Estimates, from a fitted model

ML-estimated fundamental band gap [electron volts]:
SnSb6Te10: 0.32
Ru2NaK2ClO7: 1.52
MgSe2: 2.50
rhombohedral B0.25S0.75 [R-3m]: 2.61
Sr2Sc0.94Fe0.06SbO6: 2.99
PbO1.98S0.02: 1.65
Mg0.959Ni0.041S: 4.11
rhombohedral YTlS2 [R-3m]: 2.10